These calculated values have been blurred a little, so none is exact

- 4H-SiC, Be_Si substitutional defect in the first coordination shell of the Be_Si substitutional defect: approximate HSE06 (remark: Be_Si–Be_Si(-4) may not be converged; Be_Si–Be_Si can rearrange into a lower defect) binding energy (positive if they attract) (Be_Si(-2) + Be_Si(-2) → Be_Si–Be_Si(-4)) -1.89 eV
- monoclinic ZrO2, one La atom in place of a host Zr atom adjacent to N at a site normally held by O: approximate HSE06 complex binding energy for total charge 0 0.54 eV
- α-GaN, F on the N site paired with a Sn atom occupying a Ga site: approximate HSE06 association energy for F_N(+2) + Sn_Ga(+1) → F_N–Sn_Ga(+3) -1.37 eV